Learned estimates of DFT results:

| formula | space group | method | remark | result |
|---|---|---|---|---|
| Zr5Si3 contact to indium arsenide (001) | - | ML-r2SCAN meta-GGA | - | interface energy E_int -0.10 J/m2 |
| Cu2 N1 O4 Y1 | I4mm | ML-GW (G0W0@r²SCAN) | - | predicted bandgap energy 1.27 eV |
| amorphous Ni54Si46 oxide | - | ML-r²SCAN with HSE06's shift | a learned potential made the glass; this method failed a lab check | predicted Tauc optical gap 4.77 eV |
| (10-13) Ba1 Na2 surface | P63/mmc | ML-r2SCAN meta-GGA | - | vacuum work function 2.49 eV |
| In0.5Ga0.5P/GaP0.6875Sb0.3125 on GaAs(001) | - | ML-HSE06 + SOC | this method failed a lab check | E_c(GaP0.6875Sb0.3125) - E_c(In0.5Ga0.5P) 0.15 eV |
| Zr7Sc5B3C9 | P1 | ML-r2SCAN meta-GGA | - | unscreened plasma frequency 2.42 eV |
| monolayer BiOI on ZrSiSe | - | ML-r²SCAN+rVV10 | - | unrelaxed work of adhesion 0.24 J/m2 |
| H20C4S3N4O9 | P1 | ML-r²SCAN+rVV10 | - | CBM effective mass 3.5 m0 |